In place of calculations or measurements, all entries below give a machine-learned model's estimate of what the named method would yield. Some random noise has been added.

Estimated r2SCAN | an interface between ScNi2Ga (relaxed from COD 1523490) and Si(001) containing As on the Si sublattice (remark: an idealized interface) | interfacial segregation energy | -0.7 eV
The estimated r2SCAN+rVV10 prediction for the interfacial work of separation of Pd(111) on orthorhombic perovskite-type SrSnO3(001) with S at a coverage of 1/4 ML between them (remark: this method failed a lab check: a work of adhesion's change between two substrates) is 1.0 J/m2.
The bulk-to-interface transfer energy (dopant energy at the best interface site minus that in the semiconductor) for substitutional Ga at the NiGa/SiGe(001) interface (remark: an idealized interface), according to estimated r2SCAN, is -0.7 eV.
Based on estimated r2SCAN, the interface segregation energy for a single Ag interstitial at the plane of contact between CoSi2 and SiGe(001) (remark: an idealized interface) is estimated at -2.01 eV.
The value we adopt for the estimated HSE06 neutral-state binding energy of Bi at a site normally held by O in the first coordination shell of the O vacancy in Cu2O is 0.76 eV.
The estimated HSE06 result for the neutral-interstitial binding energy of a single F interstitial bound to a complex of one vacancy and four Sb on adjoining lattice sites in Ge is 0.9 eV.
The total binding energy (energy released on assembling the neutral cluster from isolated neutral defects) obtained with estimated HSE06 for a vacancy with one B and three Sb on neighbouring lattice sites in Ge (Fd-3m) is about 4.8 eV.
The short answer is that the estimated HSE06 binding energy (drop in energy from two distant neutral defects to one neutral pair) for the first-neighbour pair formed by one Sn atom in place of a host Ti atom and an extra Cr atom between lattice sites in SrTiO3 (I4/mcm) is 0.3 eV.
